Estimates for ideal, clean interfaces

crystal; method; separation work [J m-2]
hexagonal SrPd5 (10-10) on rhombohedral B13C2 (01-15); surrogate r2SCAN+rVV10; 3.72
rhombohedral YOF (0001) on rhombohedral Bi2Te2Se (0001); surrogate r2SCAN+rVV10; 0.24
monoclinic As2Te3 (001) on tetragonal SnO (001); surrogate r2SCAN+rVV10; 0.32
Pm-3m YPt3(100) on Pm-3m HfRu(111); surrogate r2SCAN+rVV10; 5.06
cubic Ni (111) on hexagonal TaS2 (0001); surrogate r2SCAN+rVV10; 2.05
Fm-3m Na2S(111) on P4/nmm LaCuOS(102); surrogate r2SCAN+rVV10; 0.45
P63/mmc K3As(0001) on P-3m1 MgCl2(0001); surrogate r2SCAN+rVV10; 0.2
cubic Mo3Ge (111) on trigonal HfTe2 (0001); surrogate r2SCAN+rVV10; 1.53